Output of a DFT surrogate (not simulated directly)

orthorhombic Ag$_2$O$_3$(010)/cubic Rb$_2$TeCl$_6$(100) stack; ML-r2SCAN+rVV10 with HSE06 band edges; E$_v$(Ag$_2$O$_3$) - E$_v$(Rb$_2$TeCl$_6$) -0.26 eV
orthorhombic BaSiO$_3$(001)/cubic Si(111) stack; ML-r2SCAN+rVV10 with HSE06 band edges; E$_v$(BaSiO$_3$) - E$_v$(Si) -3.97 eV
C2/c BiO2(100) on P21 HfZrO4(10-2) [ferroelectric hafnia (210)]; ML-r2SCAN+rVV10 with HSE06 band edges; E$_v$(BiO$_2$) - E$_v$(HfZrO$_4$) 0.10 eV
F-43m GaSb(110) on R-3m RbDyS2(10-14); ML-r2SCAN+rVV10 with HSE06 band edges (remark: 4f levels left out); E$_v$(GaSb) - E$_v$(RbDyS$_2$) 1.79 eV